Estimated by a model fitted to DFT

Q: What does estimated HSE give for an O self-interstitial paired with Na replacing Hf in ferroelectric orthorhombic HfO2 (remark: shallow levels aren't counted)?
A: The transition level above valence band (-3/-5) is 2.85 eV.